Approximate values: calculated results with some random noise added.

Approximate r2SCAN+rVV10 with HSE06 band edges band offset VBM(LaBr3) − VBM(C) for a LaBr3(10-10)/cubic C(111) junction: 0.24 eV.
Approximate r2SCAN predicts the highest transition-state energy among solute hops for vacancy-mediated Ca diffusion on the Al sublattice in θ-aluminium oxide (q = -4) (remark: r2SCAN's barrier changed by +0.33 eV from the smaller supercell to the larger, so it may not be converged in the cell's size) to be 1.65 eV.
If approximate r2SCAN is used for F as an interstitial at the interface of Al0.25Ga0.75N on GaN(0001) (2.85×10¹⁴ per cm²), the resulting partition energy in Al0.25Ga0.75N relative to GaN is about -0.16 eV.
[approximate HSE06] The energy at the Ge site in the second atomic layer of Si0.5Ge0.5 relative to the main interface site for gallium occupying Ge or Si lattice sites at the interface of Si0.5Ge0.5 on (110)-oriented silicon (1.19×10¹⁴ atoms/cm²) (remark: the alloy is an ordered stand-in) is 0.1 eV.
Here the Schottky barrier height for holes for a MgPd(110)/Ba2PCl(10-14) stack (remark: this method failed a lab check: a barrier's change between two metals on one substrate) is given by approximate r2SCAN+rVV10 with HSE06 band edges as 0.76 eV.
Within approximate r2SCAN+rVV10, the separation work for CaSe(100) with a SrTiN2(001) overlayer comes to 0.01 J/m².
The energy barrier for migration within the (0 0 1) plane obtained with approximate r2SCAN for Na interstitial migration in wurtzite zinc(II) oxide (q = +1) is 0.95 eV.
When Cr migration by the vacancy mechanism in Nb (Im-3m, bcc, on Nb's site, paired with a vacancy of Nb) is treated with approximate r2SCAN, the E_form(vacancy) is about 2.15 eV.
Method: approximate r2SCAN; property: E_seg per defect; structure: a Σ19(116) grain boundary in Mo with C in hole 1; value: -2.40 eV.
Within the approximate r2SCAN approximation, the E_form(vacancy) for Ni migration by the vacancy mechanism in Ag (Fm-3m, fcc, on Ag's site, paired with a vacancy of Ag) takes the value about 0.66 eV.
Estimated shift in the Schottky barrier for electrons for P for Ge in the film (site 1, with 3 Ti and 2 Si as neighbours) at a contact of amorphous Ti0.62(Si,Ge)0.38 on Si0.5Ge0.5, sample 1 (approximate HSE06+SOC): about -0.15 eV.
The approximate HSE06+SOC result for the band offset VBM(In0.1875Ga0.8125Sb) − VBM(AlAs0.25Sb0.75) of InGaSb (18.75% In)/AlAsSb (75% Sb) on a (001) GaSb substrate is 0.6 eV.
With the approximate r2SCAN (VASP, relaxed) functional, the E_seg relative to the bulk for P in a void of the film (site 2, with 2 Ti, 3 Ge and 2 Si as neighbours) at a contact of amorphous Ti0.50(Si,Ge)0.50 on Si0.5Ge0.5, sample 21 works out to about -1.5 eV.
Property: Schottky barrier height for holes; system: Ti2Pd3 on ZnO(000-1) (remark: this method failed its lab check); approximate r2SCAN with HSE06 band edges value: about 2.1 eV.
The short answer is that the approximate r2SCAN lowest obtained energy ΔE_min at 3.56 Å defect spacing and charge -1, measured from the closest-pair configuration for B on C's site next to Si on C's site in C (Fd-3m) is -0.98 eV.
In this work, the band offset VBM(Si0.625Ge0.375) − VBM(Si) for SiGe (37.5% Ge)/Si on a (001) Si0.25Ge0.75 substrate at the approximate HSE06+SOC level is 0.0 eV.
